Estimates, from a fitted model

For each compound: ML-estimated thermal conductivity [W/(m K)]; ML-estimated enthalpy of formation [eV/atom]; ML-estimated Debye characteristic temperature [K]; ML-estimated atomic volume [Å³]
Hf0.1007Zr0.9063S2 (hafnium zirconium sulfide) 5.9 -1.77 270 22.6
K2Na3Tl2Cl11 (potassium sodium thallium chloride) 0.76 -1.58 170 27.5
Nb2SnS6 (niobium tin sulfide) 2.1 -0.88 260 21.1
CoBaSe3 (cobalt barium selenide) 1.0 -1.04 200 24.6
Ge2Rh 15 -0.41 340 15.90
Cd0.75Ba0.25Te (cadmium barium telluride) (F-43m, no. 216) 0.8 -0.85 150 34.5
Sr3As4O9 1.8 -2.26 300 16.55
CaFe2As1.93P0.07 2.9 -0.59 250 17.12
CuBiCl2O (Cmcm, no. 63) 0.78 -1.02 210 18.87
MnCu2IrO12 (manganese copper iridium oxide) (P-31m, no. 162) 4.2 -0.60 260 14.84
YbZnGeP3 3.8 -0.65 320 20.3
CoYS 4.7 -1.30 360 17.37
Mg2Ge0.94Si0.06 4.7 -0.35 490 21.7
Br6H13PS3 (P21/m) 0.8 -0.36 160 17.42
Ga2Se3O12 (R-3, no. 148) 4.4 -1.18 370 13.37
NaAgSe (sodium silver selenide) 0.78 -0.68 210 21.8
K1.6BaAg0.4SnSe4 0.55 -1.24 170 31.2
Ag3BiS3 0.28 -0.21 130 22.1
NbCu3Se1.05S2.95 3.0 -0.68 280 20.8
Ag1.8Tl0.2GeS3 0.23 -0.32 200 22.4
CoAsS4 4.4 -0.29 300 19.33
RbLa4Ag3Se3S5 0.80 -1.73 230 25.4
RbNaZnS2 (rubidium sodium zinc sulfide) 1.3 -1.27 260 24.2
Ba(BeAs)2 4.2 -0.74 350 20.0